Rough figures, taken from calculations and perturbed at random

With approximate HSE06 hybrid DFT, we obtain for an aluminum–niobium defect pair (AlHf–NbHf) in m-hafnia a complex binding energy for neutral defects (positive if bound) of 4.05 eV.
With approximate HSE06 hybrid DFT, we obtain for a gallium–nickel defect pair (Ga_Si–Ni_i) in diamond cubic silicon (space group Fd-3m, No. 227) a complex binding energy for Fermi level at the conduction band minimum (positive if bound) of 0 eV.
Calculations on Ge on Al's site next to a vacancy of N in wurtzite AlN (space group P63mc) with approximate HSE06 hybrid DFT yield a complex binding energy for Fermi level in the middle of the gap (positive if bound) of 0.15 eV.
With approximate HSE06 hybrid DFT, we obtain for an arsenic–nitrogen defect pair (AsSi–NC) in 4H-silicon carbide a complex binding energy for (As_Si–N_C) (q = 0) from As_Si (q = +1) + N_C (q = +1) + 2 e⁻ (positive if bound) of 1.97 eV.
With approximate HSE06 hybrid DFT, we obtain for a carbon–carbon defect pair (CSi–CSi) in β-silicon nitride (space group P63/m, No. 176) a complex binding energy for (C_Si–C_Si) (q = 0) from C_Si (q = 0) + C_Si (q = 0) (positive if bound) of -0.02 eV.
Calculations on a nitrogen–vacancy defect pair (NO–VO) in cubic scandia with approximate HSE06 hybrid DFT yield a complex binding energy for (N_O–V_O) (q = -1) from N_O (q = -1) + V_O (q = 0) (positive if bound) of -0.23 eV.
Calculations on an aluminum–nitrogen defect pair (AlZr–NO) in HZO (space group Pc, No. 7) (ordered mixed crystal) with approximate HSE06 hybrid DFT yield a complex binding energy for neutral defects (positive if bound) of 1.75 eV.
With approximate HSE06 hybrid DFT, we obtain for a hafnium–hafnium defect pair (HfGa–HfGa) in beta-gallium(III) oxide a complex binding energy for (Hf_Ga–Hf_Ga) (q = +2) from Hf_Ga (q = +1) + Hf_Ga (q = +1) (positive if bound) of -0.08 eV.